Crystal; Theory; Remark; Static dielectric constant
amorphous Si56Al44 oxide; ML-r2SCAN; a learned potential made the glass; 5.3
amorphous Si60Nb21La19 oxynitride with 42% N; ML-r2SCAN; a learned potential made the glass; 14
amorphous Zr58La32B10 oxynitride with 52% N; ML-r2SCAN; a learned potential made the glass; 27
non-crystalline Ga2O3–HfO2–ZrO2 (53.8 mol% Ga2O3, 35.4 mol% HfO2, 10.8 mol% ZrO2); ML-r2SCAN; a learned potential made the glass; 14
non-crystalline Y0.8Hf0.2O0.46N0.76; ML-r2SCAN; a learned potential made the glass; 22
non-crystalline Y2O3–In2O3–GeO2 (59.3 mol% Y2O3, 25.9 mol% In2O3, 14.8 mol% GeO2); ML-r2SCAN; a learned potential made the glass; 17
amorphous Si75B18Co7 oxide; ML-r2SCAN; a learned potential made the glass; 3.9
amorphous Te70Ti30 oxide; ML-r2SCAN; a learned potential made the glass; 24
non-crystalline B2O3–SiO2–In2O3 (58.5 mol% B2O3, 30.5 mol% SiO2, 11 mol% In2O3); ML-r2SCAN; a learned potential made the glass; 4.9
amorphous Bi47Ba40Si13 oxide; ML-r2SCAN; a learned potential made the glass; 16
non-crystalline Ta2O5–SiO2 (60 mol% Ta2O5, 40 mol% SiO2); ML-r2SCAN; a learned potential made the glass; 13
non-crystalline Al0.64Te0.32Zr0.04O1.22N0.31; ML-r2SCAN; a learned potential made the glass; 13
non-crystalline ZnO–WO3–In2O3–SiO2 (69.8 mol% ZnO, 13.8 mol% WO3, 5.8 mol% In2O3, 10.6 mol% SiO2); ML-r2SCAN; a learned potential made the glass; 13
non-crystalline TiO2–Ta2O5 (85.1 mol% TiO2, 14.9 mol% Ta2O5); ML-r2SCAN; a learned potential made the glass; 27
non-crystalline Ag13Ge18Te44Se25 (at.%); ML-r2SCAN; a learned potential made the glass; 24
amorphous Si66C34 at 2.449 g/cm³; ML-r2SCAN; a learned potential made the glass; 16